According to ML-r2SCAN+rVV10, the Ir(110)/ML PdSe₂ junction has an unrelaxed separation energy per unit area of 3.27 J/m^2.

At the ML-r2SCAN+rVV10 level, the Td-WTe₂/ML BiOI junction shows an unrelaxed separation energy per unit area of 0.21 J/m^2.

At the ML-r2SCAN+rVV10 level, the Ag(111)/ML α-In₂Se₃ (tetrahedral In down) junction shows an unrelaxed separation energy per unit area of 0.55 J/m^2.

At the ML-r2SCAN+rVV10 level, the VTe₂/ML ZrS₃ junction shows an unrelaxed separation energy per unit area of 0.30 J/m^2.

At the ML-r2SCAN+rVV10 level, the PtTe/ML BiOCl junction shows an unrelaxed separation energy per unit area of 0.23 J/m^2.

At the ML-r2SCAN+rVV10 level, the Pb(110)/ML Sb₂Te₃ junction shows an unrelaxed separation energy per unit area of 0.47 J/m^2.

According to ML-r2SCAN+rVV10, the Cu(111)/ML ZrS₃ junction has an unrelaxed separation energy per unit area of 1.50 J/m^2.

At the ML-r2SCAN+rVV10 level, the HfN(100)/ML ZrSe₂ junction shows an unrelaxed separation energy per unit area of 1.79 J/m^2.